Machine-learning estimates, not calculations

Within surrogate r²SCAN+rVV10, HgCdTe2(001) (P-4m2) [zincblende (100)]/Ba2PCl(10-14) (R-3m) is found to have a work of separation of 0.7 J m⁻².
Nb3Au(100) (Pm-3n)/ruthenium(0001) (P6_3/mmc) was studied in surrogate r²SCAN+rVV10, where its work of separation equals 4.8 J m⁻².
Within surrogate r²SCAN+rVV10, magnesium aluminate (111) (Fd-3m)/indium vanadate (010) (Cmcm) is found to have a work of separation of 1.4 J m⁻².
Within surrogate r²SCAN+rVV10, iron platinum (001) (P4/mmm)/lead titanate (210) (P4mm) (remark: this method failed a lab check: work of separation) is found to have a work of separation of 2.2 J m⁻².
Within surrogate r²SCAN+rVV10, P4/nmm CuMnAs(001) on Cmcm Hf3AlN(001) is found to have a work of separation of 3.4 J m⁻².
Within surrogate r²SCAN+rVV10, tungsten(110) (Im-3m)/V3S(110) (I-42m) is found to have a work of separation of 4.2 J m⁻².
the CuPd(110)–lanthanum scandate (001) interface was studied in surrogate r²SCAN+rVV10 (remark: this method failed a lab check: a work of adhesion's change between two substrates), where its work of separation equals 1.4 J m⁻².
SrPd2(111) (Fd-3m)/SrHg(110) (Pm-3m) was studied in surrogate r²SCAN+rVV10, where its work of separation equals 1.5 J m⁻².
Within surrogate r²SCAN+rVV10, P4mm BaTiO3(110) on Pnma GdScO3(001) is found to have a work of separation of 2.8 J m⁻².
Within surrogate r²SCAN+rVV10, Cmcm BaZnOS(110) on I4/mmm Sm2O2Te(101) is found to have a work of separation of 1.4 J m⁻².
molybdenum dioxide (001) (P4_2/mnm)/Ba2ZrS4(001) (I4/mmm) was studied in surrogate r²SCAN+rVV10 (remark: this method failed a lab check: work of separation), where its work of separation equals 1.4 J m⁻².
Within surrogate r²SCAN+rVV10, P42/nmc Nb4O5(100) on I-42d CuAlSe2(110) (remark: this method failed a lab check: work of separation) is found to have a work of separation of 1.8 J m⁻².
Within surrogate r²SCAN+rVV10, hafnium nitride (100) (Fm-3m)/barium orthotitanate (001) (P2_1/c) (remark: this method failed a lab check: work of separation) is found to have a work of separation of 1.2 J m⁻².
Within surrogate r²SCAN+rVV10, Ca(001) on PdCoO2(01−11) (delafossite structure) (remark: this method has passed no lab check, and failed one on pairs that react) is found to have a work of separation of 3.3 J m⁻².
platinum diselenide (0001) (P-3m1)/gallium phosphate (0001) (P3_121) was studied in surrogate r²SCAN+rVV10 (remark: this method failed a lab check: work of separation), where its work of separation equals 0.3 J m⁻².
Zr5Al3C(0001) (P6_3/mcm)/Cs2Se3(110) (Cmc2_1) was studied in surrogate r²SCAN+rVV10 (remark: this method failed a lab check: work of separation), where its work of separation equals 2.2 J m⁻².